Neural-network predictions:

amorphous SiO2/HfO2 with an oxide layer of 50% Gd and 50% Sn | ML-DFT-r2SCAN (remark: a learned potential made the glass; this method failed a lab check; the HfO2 is largely crystalline) | threshold shift: -0.23 V
ordered Ba3Sb0.5P1.5 (P21/m), Ba-on-Sb antisite | ML-DD-RSH-CAM (remark: further charges may be stable) | transition level above valence band (+1/0): 1.0 eV
Co2Ba5W3O15 (R3m) | ML-DFT-r2SCAN | estimated band gap: 0.0 eV
Ca2GeI6 (P-31m) | ML-r²SCAN+rVV10 | estimated band gap: 3.2 eV
Na3Mg2RhO6 (C2/m), temp. 300 K | ML-DFT-r2SCAN | isotopically pure lattice thermal conductivity: 8 W/(m K)
MgZn2P2 (P-3m1) | ML-DFT-r2SCAN | bulk modulus: 79 GPa
FeCo2NiN (100) (P4/mmm) | ML-RPBE | adsorption energy of C by RPBE: 1.6 eV
KMgF3(110) deposited on LaInO3(100) | ML-r²SCAN+rVV10 (remark: this method failed a lab check) | work of separation: 1.9 J/m²
MgV2O6(10-1)/Bi2MoO6(120) heterostructure | ML-r²SCAN+rVV10 with HSE06 band edges | valence offset (film less substrate): -0.7 eV
LiNbSe3 (C2) | ML-DFT-r2SCAN | electron effective mass: 0.9 m_e
Cu2HgGeSeS3 (Cm), Mg incorporated on the Cu sublattice | ML-r²SCAN with HSE06 band edges (remark: further charges may be stable) | transition level above valence band (+1/0): 0.9 eV
BaTiO3/SrHfO3 heterostructure on KNb0.5Sb0.5O3(001) | an ML model of a dielectric-dependent hybrid + spin-orbit coupling (remark: this method failed a lab check) | electron barrier from the first layer into the second: 2.4 eV
NaLaGa4S8 (Fddd), Mg incorporated on the Na sublattice | ML-DFT-HSE06 (remark: further charges may be stable) | transition level above valence band (+1/0): 3.1 eV
YAg contact to GaP(001) | ML-DFT-r2SCAN | interface energy: -1.4 J/m²
interface between NiAl(110) and MnP-structured NiGe(011) | ML-r²SCAN+rVV10 (remark: this method failed a lab check) | work of separation: 2.4 J/m²
RbSr2SbO5 (Immm) | ML-DFT-HSE06 | estimated band gap: 4.2 eV